Surrogate-model predictions

At the ML-predicted HSE level, Ge on Ga's site next to W on Ga's site in β-Ga2O3 (C2/m) shows a binding energy of the complex ((Ge_Ga–W_Ga)⁺³ formed from Ge_Ga⁺¹ + W_Ga⁺², energy cost of separating the pair) of -0.7 eV.
At the ML-predicted HSE level, a pair made of a Ba-on-Hf substitution and a Li-on-Hf substitution in m-hafnium oxide shows a binding energy of the complex (E_F at the CBM, energy cost of separating the pair) of -0.52 eV.
At the estimated HSE level, a pair made of an As-on-N substitution and a Mo-on-Al substitution in wurtzite aluminum nitride (P63mc) shows a binding energy of the complex ((As_N–Mo_Al)⁰ formed from As_N⁰ + Mo_Al⁰, energy cost of separating the pair) of 0.81 eV.